Neural-network predictions:

With ML-r2SCAN with HSE06 band edges, we obtain for the α-FeSi2–3C-SiC(110) interface (remark: this method failed a lab check) a ΦBn of 0.46 eV.
Calculations on the ErZn12–SiGe(001) interface with ML-r2SCAN with HSE06 band edges (remark: this method failed a lab check; 4f levels left out) yield a ΦBn of 0.51 eV.
Calculations on the Mo2N–AlGaN2(0001) interface with ML-r2SCAN with HSE06 band edges (remark: this method failed a lab check) yield a ΦBn of 1.81 eV.
With ML-r2SCAN with HSE06 band edges, we obtain for the Ga–GaP(001) interface (remark: this method failed a lab check) a ΦBn of 1.33 eV.